Machine-learning estimates, not calculations

## cubic diamond (carbon), Mg–Li defect pair (Mg_{C}–Li_{i})
ML-estimated DFT-HSE06 results
E_bind (energy released on pairing) for EF = Ev + Eg/2: 3.98 eV

## α-aluminum(III) oxide, Fe–Ti defect pair (Fe_{Al}–Ti_{Al})
ML-estimated DFT-HSE06 results
E_bind (energy released on pairing) for Fe_{Al} (q = -2) + Ti_{Al} (q = -1) ⇌ (Fe_{Al}–Ti_{Al}) (q = -3): -0.43 eV

## zinc-blende gallium monoarsenide (F-43m), In–Si defect pair (In_{Ga}–Si_{As})
estimated DFT-HSE06 results
E_bind (energy released on pairing) for In_{Ga} (q = 0) + Si_{As} (q = -1) ⇌ (In_{Ga}–Si_{As}) (q = -1): -0.04 eV

## 2H-aluminium nitride, Sc–Te defect pair (Sc_{Al}–Te_{N})
ML-DFT-HSE06 results
E_bind (energy released on pairing) for Sc_{Al} (q = 0) + Te_{N} (q = +2) ⇌ (Sc_{Al}–Te_{N}) (q = +2): 0.43 eV

## hexagonal lanthanum sesquioxide, C–Y defect pair (C_{La}–Y_{La})
surrogate DFT-HSE06 results
E_bind (energy released on pairing) for neutral pair from neutral constituents: 0.36 eV

## anatase (titanium(IV) oxide), Ga–Cu defect pair (Ga_{O}–Cu_{i})
ML-DFT-HSE06 results
E_bind (energy released on pairing) for Ga_{O} (q = -1) + Cu_{i} (q = +1) ⇌ (Ga_{O}–Cu_{i}) (q = 0): 0.59 eV

## c-elemental silicon, Ag–In defect pair (Ag_{Si}–In_{Si})
surrogate DFT-HSE06 results
E_bind (energy released on pairing) for EF = Ev + Eg/2: 0.97 eV

## 4H-carborundum, Si–vacancy defect pair (Si_{C}–V_{C})
surrogate DFT-HSE06 results
E_bind (energy released on pairing) for neutral pair from neutral constituents: 1.21 eV

## zircon-type hafnium(IV) silicate, Sr–K defect pair (Sr_{Hf}–K_{i})
ML-estimated DFT-HSE06 results
E_bind (energy released on pairing) for Sr_{Hf} (q = -2) + K_{i} (q = +1) ⇌ (Sr_{Hf}–K_{i}) (q = -1): 1.13 eV

## HfZrO4 (Pc), Sr on Hf's site next to W on Hf's site, an ordered alloy
ML-estimated DFT-HSE06 results
E_bind (energy released on pairing) for neutral pair from neutral constituents: 5.05 eV

## bixbyite scandium sesquioxide, Ag–H defect pair (Ag_{Sc}–H_{i})
ML-predicted DFT-HSE06 results
E_bind (energy released on pairing) for neutral pair from neutral constituents: 4.8 eV

## beta-Ga2O3 (C2/m), Ge on Ga's site next to interstitial Be
estimated DFT-HSE06 results
E_bind (energy released on pairing) for Ge_{Ga} (q = +1) + Be_{i} (q = 0) ⇌ (Ge_{Ga}–Be_{i}) (q = +1): 0.24 eV

## monoclinic zirconium(IV) oxide (P21/c), Ni–Cr defect pair (Ni_{Zr}–Cr_{i})
ML-predicted DFT-HSE06 results
E_bind (energy released on pairing) for neutral pair from neutral constituents: 5.29 eV

## rock-salt magnesium monoxide, B–Cu defect pair (B_{Mg}–Cu_{i})
ML-estimated DFT-HSE06 results
E_bind (energy released on pairing) for B_{Mg} (q = 0) + Cu_{i} (q = -1) ⇌ (B_{Mg}–Cu_{i}) (q = -1): 2.94 eV

## HfO2 (Pca21), Mo on Hf's site next to interstitial Hf
ML-DFT-HSE06 results
E_bind (energy released on pairing) for Fermi level at the host's own trapped hole's level: -1.13 eV

## β-trisilicon tetranitride, Al–O defect pair (Al_{Si}–O_{i})
surrogate DFT-HSE06 results
E_bind (energy released on pairing) for Al_{Si} (q = -1) + O_{i} (q = 0) ⇌ (Al_{Si}–O_{i}) (q = -1): 0.37 eV